Surrogate-model predictions

We ran ML-estimated r2SCAN+rVV10 on a cubic GaP(110)/rhombohedral Sb₂Te₃(0001) stack and found that its work of separation W_sep is 0.3 J/m².
We ran ML-estimated r2SCAN+rVV10 on a trigonal TiTe₂(0001)/cubic ZnAl₂O₄(111) stack (remark: this method failed a lab check: work of separation) and found that its work of separation W_sep is 0.8 J/m².